Estimated by a model fitted to DFT

At the estimated r2SCAN+rVV10 level, Im-3m Cr(111) on Pnma NiSi(001) shows an ideal work of separation (W_sep) of 3.97 J m-2.

At the estimated r2SCAN+rVV10 level, a film of Al(110) (Fm3̄m) on CoCr₂O₄(100) (Fd3̄m) (remark: this method failed a lab check: work of separation) shows an ideal work of separation (W_sep) of 2.67 J m-2.

At the estimated r2SCAN+rVV10 level, Ca(001) on Sr-ended SrZrO3(101) (orthorhombic perovskite structure) (remark: this method failed a lab check: a work of adhesion's change between two substrates) shows a separation work of 0.63 J m-2.

According to estimated r2SCAN+rVV10, a film of Pd(100) (Fm3̄m) on Ti₃Al(0001) (P6₃/mmc) has an ideal work of separation (W_sep) of 5.35 J m-2.